According to an ML model of a learned potential, amorphous AlTaLaOxNy (Al:Ta:La = 71:15:14, O:N = 75:25) has a ρ of 4.7 g/cm3.
At the ML model of a learned potential level, amorphous Si₀.₄₄Al₀.₃₁Y₀.₂₅O₁.₇₂ shows a ρ of 3.2 g/cm3.
At the ML model of a learned potential level, amorphous Si49Y42Al9 oxynitride with 21% N shows a ρ of 3.9 g/cm3.
At the ML model of a learned potential level, amorphous Al₀.₅₁La₀.₄₂Si₀.₀₇O₁.₅₃₅ shows a ρ of 4.5 g/cm3.
At the ML model of a learned potential level, amorphous SiLaYOxNy (Si:La:Y = 58:36:6, O:N = 94:6) shows a ρ of 4.2 g/cm3.
According to an ML model of a learned potential, amorphous Si₀.₄₉S₀.₅₁ has a ρ of 2.1 g/cm3.
At the ML model of a learned potential level, amorphous As₀.₅Sb₀.₂₁Te₀.₂₁Se₀.₀₈ shows a ρ of 5.4 g/cm3.
According to an ML model of a learned potential, amorphous Si40Y35Al25 oxide has a ρ of 3.5 g/cm3.
At the ML model of a learned potential level, amorphous Al₀.₄₁Si₀.₂₉Ti₀.₁₅Y₀.₁₅O₁.₇₂ shows a ρ of 3.2 g/cm3.
At the ML model of a learned potential level, amorphous Al₀.₅₈Si₀.₂₆Y₀.₁₆O₁.₆₃ shows a ρ of 3.1 g/cm3.
According to an ML model of a learned potential, amorphous Ge₀.₁Sb₀.₃₂Te₀.₄₁Se₀.₁₇ has a ρ of 5.6 g/cm3.
At the ML model of a learned potential level, amorphous As₀.₁₁Sb₀.₁₄Se₀.₁₄S₀.₆₁ shows a ρ of 3.4 g/cm3.